Surrogate-model predictions

formula  method  remark  ideal work of separation [J/m^2]
P-6m2 ZrTe(10-11) on Pnnm FeAs2(001)  ML-r²SCAN+rVV10  this method failed a lab check: work of separation  2.61
NiAs-type RhTe(10-10) on hexagonal InN(11-20)  ML-r²SCAN+rVV10  this method failed a lab check: work of separation  0.73
CsCl-type VTc(100) on hexagonal TaB2(10-12)  ML-r²SCAN+rVV10  -  5.86
B1 NdSb(100) on cubic BaZrO3(100)  ML-r²SCAN+rVV10  this method failed a lab check: work of separation  0.89
Pm-3m Na3OCl(100) on Fm-3m Xe(110)  ML-r²SCAN+rVV10  -  0.16
CrB-type NiB(110) on cubic ScSb(100)  ML-r²SCAN+rVV10  -  2.21
cubic TiIr3(110) on tetragonal Ti2N(110)  ML-r²SCAN+rVV10  -  5.81
P-6m2 WC(10-10) on P42/mnm MnF2(100)  ML-r²SCAN+rVV10  this method failed a lab check: work of separation  0.63